Neural-network predictions (not calculations)

ML-DFT (r2SCAN) run on Y2ReB6 in Pbam, (100) surface finished: mean of the two principal surface stresses (tension positive) = 1.3 N/m
ML-DFT (r2SCAN) run on tetragonal Ag4Al8Er in I4/mmm, (110) face finished: mean of the two principal surface stresses (tension positive) = 1.5 N/m
ML-DFT (r2SCAN) run on monoclinic ordered RhSn0.75Ge0.25 in Pm, (11-1) face finished: mean of the two principal surface stresses (tension positive) = 1.0 N/m
ML-DFT (r2SCAN) run on tetragonal As3BeZr2 in P-4m2, (001) face finished: mean of the two principal surface stresses (tension positive) = 0.7 N/m
ML-DFT (r2SCAN) run on monoclinic Fe3Ga9Ir4O2 in P2_1/c, (10-1) face finished: mean of the two principal surface stresses (tension positive) = 2.1 N/m
ML-r2SCAN+rVV10 run on trigonal ordered BSe0.5S0.5 in P-3m1, (0001) face finished: mean of the two principal surface stresses (tension positive) = 0.0 N/m
ML-DFT (r2SCAN) run on tetragonal Ag2Al2Ge6In6Ir3La in I4/mmm, (101) face finished: mean of the two principal surface stresses (tension positive) = 1.1 N/m
ML-DFT (r2SCAN) run on Zr2N in P42/mnm, (100) surface finished: mean of the two principal surface stresses (tension positive) = 1.9 N/m
ML-r2SCAN+rVV10 run on tetragonal ordered PtSe0.25S0.75 in I-42m, (101) face finished: mean of the two principal surface stresses (tension positive) = 0.3 N/m
ML-r2SCAN+rVV10 run on CeBiAs in Pnna, (010) surface finished: mean of the two principal surface stresses (tension positive) = 0.4 N/m
ML-DFT (r2SCAN) run on NiRhGe2 in Pmc21, (100) surface finished: mean of the two principal surface stresses (tension positive) = 1.0 N/m
ML-r2SCAN+rVV10 run on orthorhombic Cu2MnS3 in Cmc2_1, (010) face finished: mean of the two principal surface stresses (tension positive) = 0.0 N/m
ML-DFT (r2SCAN) run on monoclinic Ca2IrO6Pt in C2/m, (31-1) face finished: mean of the two principal surface stresses (tension positive) = 1.4 N/m
ML-DFT (r2SCAN) run on hexagonal C5La4 in P6/mmm, (11-21) face finished: mean of the two principal surface stresses (tension positive) = 0.5 N/m
ML-r2SCAN+rVV10 run on monoclinic AlAuSe2 in P2_1/m, (001) face finished: mean of the two principal surface stresses (tension positive) = 0.2 N/m
ML-DFT (r2SCAN) run on tetragonal Fe5V4Zn in P4/mmm, (112) face finished: mean of the two principal surface stresses (tension positive) = 1.1 N/m
ML-DFT (r2SCAN) run on orthorhombic O4Rb3V in Pnma, (011) face finished: mean of the two principal surface stresses (tension positive) = 0.3 N/m
ML-DFT (r2SCAN) run on orthorhombic MgO3Zn2 in Cmc2_1, (310) face finished: mean of the two principal surface stresses (tension positive) = -1.1 N/m
ML-DFT (r2SCAN) run on tetragonal Ga8Mg2Ni in P4/mmm, (104) face finished: mean of the two principal surface stresses (tension positive) = 1.7 N/m
ML-r2SCAN+U run on monoclinic FeO6V2 in C2/m, (20-1) face finished: mean of the two principal surface stresses (tension positive) = 0.5 N/m
ML-DFT (r2SCAN) run on tetragonal FOY in P4/nmm, (101) face finished: mean of the two principal surface stresses (tension positive) = 2.2 N/m
ML-r2SCAN+rVV10 run on monoclinic P2S3 in C2/m, (100) face finished: mean of the two principal surface stresses (tension positive) = 0.1 N/m
ML-DFT (r2SCAN) run on AgScO2 in P63/mmc, (10-13) surface finished: mean of the two principal surface stresses (tension positive) = -0.1 N/m
ML-DFT (r2SCAN) run on Pr2IrO6 in C2/m, (001) surface finished: mean of the two principal surface stresses (tension positive) = 0.7 N/m